formula, space group, method, cell volume per atom [Å³ per atom]
Ac1 Ag1 O8 Se2, "P-3m1, #164", ML-DFT (r2SCAN), 17
ScAg2Bi, P4/mmm, ML-DFT (r2SCAN), 21
K3 O4 Sb1, "P2/c, #13", ML-DFT (r2SCAN), 16
Cs2MgSnTe3Se, I-42m, ML-r2SCAN+rVV10, 38
lithium lanthanum arsenide (Li12La3As7), "P1, #1", ML-DFT (r2SCAN), 18
intermetallic SrTh2, "I4/mmm, #139", ML-r2SCAN+rVV10, 36
F2 Mg1 O2 Sn1, "Pca21, #29", ML-DFT (r2SCAN), 11
Mn1 O7 Si2 Sr2, "P-421m, #113", ML-r2SCAN+U, 14
Al3 Ca1 Ga1 N4 O1, "R3m, #160", ML-DFT (r2SCAN), 11
Ag5 Al4 Ga4 La2 Mg5, "Cm, #8", ML-DFT (r2SCAN), 20
Ag1 Cl1 Na1 O1 Rb1, "Cmc21, #36", ML-optB86b-vdW, 22
cesium strontium iodide (CsSrI3), "Cmcm, #63", ML-r2SCAN+rVV10, 48
intermetallic CuAu2Zn6, "C2/m, #12", ML-DFT (r2SCAN), 15
mercury cadmium phosphide (HgCdP4), "Pc, #7", ML-DFT (r2SCAN), 23
TlNaSn2I6, R3, ML-r2SCAN+rVV10, 42
Al6 Ni6 Pt2 Re3 S6, "P4/mbm, #127", ML-DFT (r2SCAN), 15
La12In3Al, P4/mmm, ML-DFT (r2SCAN), 32
intermetallic RbMnGa6, "P4/mmm, #123", ML-DFT (r2SCAN), 21
intermetallic BaMgPt4, "F-43m, #216", ML-DFT (r2SCAN), 19
intermetallic TaPd12Ga3, "P4/mmm, #123", ML-DFT (r2SCAN), 15
HgNi4Ge3, P4/mmm, ML-DFT (r2SCAN), 14
Ge1 Pd4 Si3 Y2, "P-4m2, #115", ML-DFT (r2SCAN), 17
zinc palladium oxide (ZnPdO2), "R-3m, #166", ML-r2SCAN+U, 11
Rb2SnSi3O9, P63/m, ML-DFT (r2SCAN), 14
barium diboride (BaB2), "Cmce, #64", ML-HSE06+D3, 19
Li4PtAl2, R-3m, ML-DFT (r2SCAN), 15
MgZn4O5, Cm, ML-hybrid DFT (HSE06), 12
intermetallic LiCa3Mg, "Pmc21, #26", ML-DFT-PBEsol, 33
LaRhPtAu, Pmmm, ML-DFT (r2SCAN), 19
intermetallic AuIn4Pt, "P2/m, #10", ML-DFT (r2SCAN), 23
As3 Ba1 Ca1 Fe2 P1, "Pm, #6", ML-DFT-PBEsol, 20
As2 Be2 Co2 N1, "C2/m, #12", ML-DFT (r2SCAN), 12